Machine-learning estimates (not simulated directly)

With ML-r2SCAN, we obtain for a-Fe57Si13B30 (remark: a learned potential made the glass; the modulus is about 15% above a fully relaxed glass's) a modulus of elasticity in tension of 207 GPa.

With ML-r2SCAN, we obtain for a-(Al2O3)0.6(P2O5)0.139(SrO)0.261 (remark: a learned potential made the glass) a total dielectric constant (electronic + ionic) of 7.8.

With ML-DD-RSH-CAM with spin-orbit coupling, we obtain for Cs3TaO4 [Pnma] a predicted VBM–CBM gap of 7.54 eV.

Calculations on Tl(0001) on Mo-ended Mo2B(001) (CuAl2 structure) with ML-r2SCAN+rVV10 (remark: this method failed a lab check) yield a work of separation W_sep of 2.30 J/m².